Estimates, from a fitted model

Table. ML-estimated elastic constant C44 [GPa].
LiRhBr<sub>4</sub>: 8.4
Pr<sub>6</sub>Sc<sub>2</sub>Ti<sub>7</sub>O<sub>26</sub>: 77
Cr<sub>7</sub>Si: 134
GaIO<sub>4</sub> (#152): 22.1
NaSr<sub>3</sub>I<sub>6</sub>Br: 8.5
ZrPd<sub>7</sub>: 88
Nb<sub>0.94</sub>Ti<sub>0.06</sub>C<sub>0.964</sub>: 188
CaO<sub>12</sub>: 6.5
P<sub>0.8</sub>Ge<sub>0.2</sub>: 19.2
Nb0.31Ti0.69Se2: 15.2
Cs<sub>2</sub>EuGa<sub>2</sub>Se<sub>5</sub>: 9.7
La0.98Tm0.02IrSi3: 71
KRbAgI<sub>3</sub>: 3.87
I4/mcm In0.15Si2.85Mo5: 112